Surrogate-model predictions

β-Si3N4, La on Si's site next to interstitial H
functional: ML-predicted HSE06
remark: shallow levels aren't counted
ε(+1/0) referenced to the valence band edge: 0.47 eV

α-Al2O3, Hf on Al's site next to Sb on Al's site
functional: ML-predicted HSE06
remark: shallow levels aren't counted
-2/-3 thermodynamic level (from VBM): 7.63 eV

3C-carborundum (F-43m), vanadium at an interstitial site complexed with chlorine on the carbon site
functional: ML-DFT-HSE06
remark: shallow levels aren't counted
transition level above valence band (+3/+2): 0.93 eV

polar orthorhombic HfO2, N substituting for O next to a Li_i interstitial
functional: ML-predicted HSE06
remark: shallow levels aren't counted
transition level above valence band (0/-2): 5.69 eV

α-quartz SiO2 (P3221), interstitial K next to Ag on the Si sublattice
functional: ML-predicted HSE06
remark: shallow levels aren't counted
transition level above valence band (+1/0): 0.75 eV

ZB GaAs, single Mn atom replacing Ga next to a single C atom replacing As
functional: ML-predicted HSE06
remark: shallow levels aren't counted
transition level above valence band (0/-1): 0.42 eV

silicon, C interstitial beside a Mg atom occupying a Si site
functional: ML-HSE06
remark: shallow levels aren't counted
energy of the +1/0 transition above the valence band top: 0.31 eV

zinc-blende InP (F-43m), complex of a B_In substitution and interstitial Mn
functional: ML-estimated HSE06
remark: shallow levels aren't counted
ε(+1/0) referenced to the valence band edge: 1.11 eV

Hf0.5Zr0.5O2 in hafnia's polar orthorhombic form, with Hf and Zr in alternate (001) planes, Fe on Zr's site next to interstitial Na
functional: ML-HSE06
remark: shallow levels aren't counted
position of the -1/-2 level above the VBM: 5.02 eV

rock-salt MgO, interstitial Li next to substitutional Sr on the Mg site
functional: ML-HSE06
remark: shallow levels aren't counted
ε(+1/-1) above the valence band maximum: 6.51 eV

wurtzite AlN, Cd_Al substitutional defect as a nearest neighbour of Y at a site normally held by Al
functional: ML-estimated HSE06
remark: shallow levels aren't counted
transition level above valence band (+1/0): 0.26 eV

monoclinic ZrO2, Ge_Zr-K_Zr complex
functional: ML-predicted HSE06
remark: shallow levels aren't counted
transition level above valence band (-3/-5): 4.45 eV

diamond, nearest-neighbour pair of Si on the C sublattice and the K_i defect
functional: ML-HSE06
remark: shallow levels aren't counted
thermodynamic charge transition level (+1/-1) from the valence band: 5.27 eV

h-BN (P63/mmc), F on N's site next to interstitial Fe
functional: estimated HSE06
remark: shallow levels aren't counted
+1/0 charge-state transition energy above the VBM: 2.53 eV

zircon-type HfSiO4, substitutional Ge on the Hf site paired with a vacant O site at nearest-neighbour distance
functional: ML-HSE06
remark: shallow levels aren't counted
thermodynamic charge transition level (0/-2) from the valence band: 5.03 eV

wurtzite GaN (P63mc), Be at an interstitial site directly beside a vacant Ga site
functional: ML-predicted HSE06
remark: shallow levels aren't counted
transition level above valence band (+1/0): 0.61 eV

quartz-type GeO2, C_Ge-Ca_Ge complex
functional: ML-predicted HSE06
remark: shallow levels aren't counted
ε(0/-1) above the valence band maximum: 2.31 eV